Rough figures, taken from calculations and perturbed at random

| Compound | Space group | System | Method | Remark | Result |
|---|---|---|---|---|---|
| zinc-blende BN | - | single Mg atom replacing B in the first coordination shell of the V_B defect | approximate HSE06 | Mg_B–v_B can rearrange into a lower defect | transition level below conduction band (-1/-2) 2.84 eV |
| alpha-quartz SiO2 | P3221 | Ga on the Si sublattice with interstitial H as its nearest neighbour | approximate HSE06 | - | charge transition level (0/-2) below the conduction band minimum 0.58 eV |
| monoclinic HfO2 | P21/c | Si on Hf's site next to interstitial F | approximate HSE06 | some electrons of Si_Hf–F_i(-3) may be the host's own; Si_Hf–F_i can rearrange into a lower defect | -1/-3 level below the conduction band minimum -0.1 eV |
| Hf0.5Zr0.5O2 in hafnia's polar orthorhombic form, with Hf and Zr in alternate (001) planes | - | Ta_Hf-Y_Hf pair | approximate HSE06 | some electrons of Ta_Hf–Y_Hf(-4) may be the host's own | ε(-1/-4) measured down from the conduction band edge 0.16 eV |